Machine-learning estimates for known or invented materials:

When rhombohedral NaInSe2 (10-14) contacted by tetragonal PdHg (101) is calculated with ML-r2SCAN+rVV10 with HSE06 band edges (remark: this method failed a lab check), the electron barrier is 0.24 eV.